the Rh(Hg) alloy at 850 K was studied in ML-r²SCAN, where its free energy of segregation to grain boundaries equals -0.69 eV.
Na3Ca3AlP4 [P63mc] was studied in ML-r²SCAN, where its shear modulus equals 26.4 GPa.
amorphous La65Hf35 oxide was studied in ML-r²SCAN (remark: a learned potential made the glass), where its static dielectric constant equals 23.7.
In0.3125Al0.6875N/Al0.5625Ga0.4375N, strained to ZnO (0001) was studied in ML-HSE06+SOC (remark: this method failed a lab check), where its hole barrier from the first layer into the second equals 0.17 eV.
Within an ML model of a dielectric-dependent hybrid+SOC, Ba0.5Sr0.5TiO3/BiInO3, strained to SrZr0.5Ti0.5O3 (001) (remark: this method failed a lab check) is found to have an electron barrier from the first layer into the second of 0.85 eV.
Within ML-r²SCAN+rVV10, monolayer TiS3 on In(001) is found to have a unrelaxed work of separation of 0.47 J/m².
Gd4CsFr3F16 [Pm, no. 6] was studied in ML-r²SCAN and HSE06, where its static dielectric constant equals 9.2.
Within ML-r²SCAN, a single Rh ↔ Mn site swap in RhMn7 [Im-3m, no. 229] (charge: 0) is found to have an energy to exchange two nearby atoms of -0.06 eV.
Within ML-HSE06+SOC, In0.375Ga0.625As/In0.3125Al0.6875As0.5P0.5, strained to Ge (110) (remark: this method failed a lab check) is found to have an electron barrier from the first layer into the second of 0.36 eV.
amorphous Al37Si29Ti21Y13 oxide was studied in ML-r²SCAN (remark: a learned potential made the glass), where its formation energy equals -3.16 eV/atom.
amorphous Si65Sr35 oxynitride with 38% N was studied in ML-r²SCAN (remark: a learned potential made the glass), where its static dielectric constant equals 9.5.
Within ML-r²SCAN+U and HSE06, MnFeSiO5 [Pnnm] is found to have a static dielectric constant of 9.7.